Output of a DFT surrogate:

Task: estimate the ML-DFT (r2SCAN) result for Ba3CaAg7Au10 (space group Pmm2).
Answer: formation energy per atom -0.44 eV per atom

Q: What does ML-r2SCAN+rVV10 give for tetragonal CsHg4 (space group I4/mmm, no. 139)?
A: The formation energy per atom is -0.21 eV per atom.

Task: estimate the ML-DFT (r2SCAN) result for the orthorhombic Pa2SbO6F(110) surface (space group Imma, no. 74).
Answer: ionisation energy 6.49 eV

Task: estimate the ML-r2SCAN+rVV10 result for monoclinic Cs2KBiCl6 (space group P21/c, no. 14).
Answer: bulk modulus B_0 18.5 GPa

Q: What does ML-r2SCANh give for tetragonal MgGaLaGeAs4 (space group I-4, no. 82) (remark: without LO-TO splitting)?
A: The maximum zone-center phonon frequency (no LO-TO splitting) is 298 cm^-1.

Task: estimate the ML-DFT (r2SCAN) result for orthorhombic TiRePbI9 (space group Cmc21, no. 36).
Answer: G-modulus 4.27 GPa

Q: What does ML-DFT (r2SCAN) give for Bi and Pt on each other's sites in TiPtBi (space group R-3m) (charge: 0)?
A: The E_f (close antisite pair) is 2.34 eV.

Task: estimate the ML-DFT (r2SCAN) result for orthorhombic HgBe4Te4S (space group Aea2, no. 41).
Answer: r2SCAN electronic dielectric constant 7.41

Q: What does ML-r2SCAN and r2SCAN+rVV10 give for orthorhombic LaYSiS5 (space group P212121, no. 19)?
A: The static ε_r is 14.8.

Q: What does ML-HSE06+SOC give for the AlP0.875Sb0.125/Hg0.5Zn0.5S0.9375Se0.0625 heterojunction, strained to GaAs (001) (remark: this method failed a lab check)?
A: The valence-band edge of AlP0.875Sb0.125 above that of Hg0.5Zn0.5S0.9375Se0.0625 is 0.59 eV.

Task: estimate the ML-DFT (r2SCAN) result for the crystalline ScZrN2/amorphous HfO2 interface, with 7 interfacial O atoms per nm² (remark: a learned potential made the glass).
Answer: work per unit area to separate the interface without relaxation 3.71 J m⁻²

Task: estimate the ML-r2SCAN+rVV10 result for monoclinic GaSn5Te6 (space group C2/m, no. 12).
Answer: ħω_p 3.09 eV

Q: What does ML-r2SCAN+rVV10 give for a two-layer BiBr3 slab (remark: this method failed a lab check)?
A: The work of adhesion (W_ad) is 0.179 J m⁻².

Task: estimate the ML-r2SCAN+D3 result for amorphous Ge0.21Si0.12Se0.67 (remark: a learned potential made the glass).
Answer: formation energy per atom (ΔE_f) -0.25 eV per atom

Task: estimate the ML-r2SCAN+U result for trigonal ZnPtTeO6 (space group P312, no. 149).
Answer: electron effective mass 0.48 m₀

Task: estimate the ML-DFT (r2SCAN) result for the tetragonal Hf8Mg3Ta32Nb21(101) surface (space group P4/mmm, no. 123).
Answer: surface energy γ 2.28 J m⁻²